crystal	space group	system	functional	remark	result
BaSb2O6	P-31m	(10-13) surface, from the bulk band edges	ML-r²SCAN	-	ionization energy 7.56 eV
orthorhombic Sn2AgCsCl5Br	Pmc21, No. 26	-	ML-r2SCAN+rVV10	-	energy of formation -1.27 eV/atom
largely disordered BaRu on amorphous HfO2	-	-	ML-r²SCAN	a learned potential made the glass	unrelaxed work of separation 2.66 J/m²
hexagonal SnBaSi3O9	P-6c2, No. 188	Na_i, Δμ at the growth limit of lowest defect ΔH_f	ML-r2SCAN with HSE06 band edges	further charges may be stable	formation energy with Fermi level in mid gap 0.08 eV
amorphous aluminum scandium strontium oxide (Sc/(Al+Sc+Sr) = 0.14, Sr/(Al+Sc+Sr) = 0.06)	-	-	ML-r2SCAN+rVV10	a learned potential made the glass	density 3.32 g/cm³
Ba6Ca2Te7Se	P2/c	carriers: holes	ML-HSE06 with spin-orbit coupling where it matters, averaged at 300 K, over all directions	-	mean hole mass in HSE06 0.65 mₑ
junction between LaAl0.5Lu0.5O3 and PbZr0.25Ge0.75O3, pseudomorphic on KTa0.75Nb0.25O3(001)	-	-	an ML model of a dielectric-dependent hybrid with spin–orbit coupling	this method failed a lab check	electron barrier from the first layer into the second -2.91 eV
rhombohedral Au31TlS16	R-3m, No. 166	-	ML-r²SCAN	-	bulk modulus 43.7 GPa
junction between β-AlGaO3 and β-AlIn0.25Ga0.75O3, pseudomorphic on β-Ga2O3(010)	-	-	an ML model of a dielectric-dependent hybrid with spin–orbit coupling	this method failed a lab check	hole barrier from the first layer into the second 0.08 eV
amorphous Si83Y17 oxide	-	-	ML-HSE06	a learned potential made the glass	predicted gap with tail states 6.00 eV
In(101) on CuAlO2(01−12) (delafossite structure)	-	-	ML-r2SCAN+rVV10 with HSE06 band edges	-	electron barrier 1.35 eV
Al2In2GaFe2Ru	Cm	-	ML-r²SCAN	-	plasma frequency 2.33 eV
amorphous Sn59Zn25Ta16 oxide	-	-	ML-r2SCAN+rVV10	a learned potential made the glass	formation energy -1.96 eV/atom
AcCu6Hg3Ge3Te14S	P-3m1	-	ML-r2SCAN+rVV10	-	predicted band gap 0.00 eV
MgCuSn2As4	I-4	-	ML-r2SCAN+rVV10	-	bulk modulus 61 GPa
Au2Ga deposited on InP(001)	-	-	ML-r2SCAN with HSE06 band edges	this method failed a lab check	electron barrier 0.47 eV
single-layer MoTe2/Td-WTe2 interface	-	-	ML-r2SCAN+rVV10	-	unrelaxed work of separation 0.29 J/m²
a-Ga-Y-O-N (cation ratio Ga:Y = 85:15, N/(N+O) = 0.22)	-	-	ML-r²SCAN	a learned potential made the glass	formation energy -2.07 eV/atom
trigonal Ho2TeS2	P-3m1, No. 164	V_S	ML-r2SCAN with HSE06 band edges	further charges may be stable; 4f levels left out	transition level above valence band (0/-1) 2.34 eV
trigonal C7H7N3O2S	P-3, No. 147	-	ML-r2SCAN and r2SCAN+rVV10	-	electronic permittivity 3.05
triclinic Zr2O6C	P-1, No. 2	-	ML-r²SCAN	-	hole mass 3.04 m_e
CdBaSe2	Cc	-	ML-HSE06 with spin-orbit coupling where it matters, averaged at 300 K, over all directions	-	mean hole mass in HSE06 0.97 mₑ
monoclinic Fe4ZnNb4MgO16	C2/m, No. 12	-	ML-HSE06	-	electronic permittivity 4.54
monoclinic C19H13Br2N3O2	C2/c, No. 15	(110) surface plane, from the bulk band edges	ML-r2SCAN+rVV10	-	ionization energy 5.66 eV